Surrogate-model predictions

tetragonal Mo3B2 (201) grown on cubic strontium sulfide (100) by surrogate r2SCAN+rVV10 (remark: this method failed a lab check: work of separation) => work of separation 1.06 J/m²
cubic germanium (110) grown on orthorhombic yttrium scandate (001) by surrogate r2SCAN+rVV10 => work of separation 1.54 J/m²
I4/mcm TiSb2(112) on Pm-3m LaCd(100) by surrogate r2SCAN+rVV10 => work of separation 2.42 J/m²
orthorhombic strontium pyroniobate (010) grown on trigonal BaMg2As2 (0001) by surrogate r2SCAN+rVV10 => work of separation 0.99 J/m²
P213 RhSi(111) on R-3 CrGeTe3(0001) by surrogate r2SCAN+rVV10 (remark: this method failed a lab check: work of separation) => work of separation 1.55 J/m²
Im-3m Li(110) on R-3c Ni3C(01-12) by surrogate r2SCAN+rVV10 => work of separation 2.66 J/m²
Cmcm TiSi2(021) on Fm-3m Ir(100) by surrogate r2SCAN+rVV10 => work of separation 4.99 J/m²
cubic SrMg (110) grown on cubic HfMo2 (110) by surrogate r2SCAN+rVV10 => work of separation 2.26 J/m²
hexagonal Ta5N6 (10-10) grown on tungsten (110) (Im-3m) by surrogate r2SCAN+rVV10 => work of separation 4.49 J/m²
hexagonal neodymium (0001) grown on tetragonal copper dialuminide (211) by surrogate r2SCAN+rVV10 => work of separation 2.6 J/m²
orthorhombic platinum silicide (011) grown on hexagonal lanthanum (0001) by surrogate r2SCAN+rVV10 => work of separation 3.05 J/m²
hexagonal cadmium selenide (11-20) grown on rhombohedral RbErO2 (10-14) by surrogate r2SCAN+rVV10 => work of separation 0.62 J/m²